{"formula": "KBa5RhBi2", "sg": "Immm", "case": "(001) surface", "xc": "ML-r²SCAN+rVV10", "surface energy per unit area [J m⁻²]": 0.38}
{"formula": "YF3 (yttrium trifluoride)", "sg": "No. 62", "case": "strontium substitutional on yttrium (SrY)", "xc": "an ML model of the study of a defect (r²SCAN, against HSE06's band edges, with one trapped carrier's self-interaction removed)", "remark": "further charges may be stable", "formation energy of the defect with the Fermi level at mid-gap, under growth conditions that favour it [eV]": -1.73}
{"formula": "BaRuSn4", "sg": "Cmcm", "case": "(110) surface", "xc": "ML-RPBE", "surface energy per unit area [J m⁻²]": 0.43}
{"formula": "hexagonal Tc(10-10)/tetragonal BaAu2O4(112) interface", "xc": "ML-r²SCAN+rVV10", "remark": "this method failed a lab check", "interfacial work of separation [J m⁻²]": 4.79}